compound & space group & case & functional & remark & result \\
\hline
Cr1 I4 Na2 & P2$_{1}$/c & - & ML-r²SCAN+U & without LO-TO splitting & top optical phonon 213 cm⁻¹ \\
a-MgO-Al$_{2}$O$_{3}$-SiO$_{2}$ (25.8 mol% Al$_{2}$O$_{3}$ and 23.9 mol% SiO$_{2}$, balance MgO) & - & - & ML-r2SCAN meta-GGA & a learned potential made the glass & predicted gap with tail states 3.97 eV \\
TaRu/In$_{2}$AsP(110) interface & - & - & ML-r2SCAN meta-GGA & - & interface energy 0.37 J/m² \\
Ca1 N4 Sc1 Ta1 Y1 & R3m & - & ML-r2SCAN meta-GGA & - & energy of formation -1.71 eV per atom \\
Ir2 Nb1 Ti1 & Fm-3m & (331) surface & ML-r2SCAN meta-GGA & - & surface energy 1.89 J/m² \\
Al3 O6 Rh1 & R-3 & - & ML-r²SCAN+rVV10 & - & energy of formation -2.73 eV per atom \\
Cs5BiMo4O16 & C2/c & C on O's site & ML-r²SCAN with HSE06 band edges & further charges may be stable & transition level above valence band (+1/0) 2.97 eV \\
Bi2 I1 La1 O4 & P4/mmm & - & ML-HSE06 hybrid DFT & - & electronic permittivity 5.80 \\
bcc Mo(111) on an InSe(0001) (P6$_{3}$/mmc) substrate & - & - & ML-r²SCAN+rVV10 with HSE06 band edges & this method failed a lab check & electron barrier 0.55 eV \\
Y3O2Se3 & Pa-3 & - & ML-r2SCAN meta-GGA & - & predicted band gap 0.47 eV \\
Ba1 Ga2 Se2 Te2 & Cmc2$_{1}$ & - & ML-r2SCAN meta-GGA & - & electronic permittivity 6.57 \\
Al2 Ge1 S1 & I-42d & (101) surface, from the bulk band edges & ML-r²SCAN+rVV10 & - & ionization potential 5.20 eV \\